| crystal | space group | theory | index of refraction |
|---|---|---|---|
| Ra₃SrCaO₄F₂ | I4mm | ML-PBEsol+U | 1.90 |
| Sr₄MnAl₂NiSe₅S₅ | P1 | ML-HSE | 2.56 |
| AgMgVO4 | I-4 | ML-r²SCAN | 1.83 |
| In₂PdCl₆ | P4/mnc | ML-HSE | 1.95 |
| ZnSiSb₁₂O₂₁ | P1̄ | ML-r²SCAN | 2.14 |
| Mn7F16 | C2/m | ML-r2SCAN+U and HSE06 | 1.69 |
| KTaS₂ | Cmcm | ML-HSE | 2.92 |
| CaAl4O7 | Pmn21 | ML-HSE | 1.598 |